Estimates, from a fitted model

# ML-estimated Debye temperature [kelvins]
Zr4Pt2O = 204
KLuTe2O8 = 332
NiIn5Y = 246
Ni2TbSe2 = 257
Zn2GdYb2 = 172
Fe0.73Co0.27Sb2S4 = 243
Co2SrN9 = 314
KDyO2 = 395